Estimates from a network trained on simulations for materials that may not exist (not first-principles results):

ML-r2SCAN+U run on Na2VB2O6 (P21, no. 4) finished: vibrational free energy (200 K) = 83.9 meV/atom
ML-r2SCAN+U run on CoNaSbF6 (P-1, no. 2) finished: vibrational free energy (200 K) = 26.1 meV/atom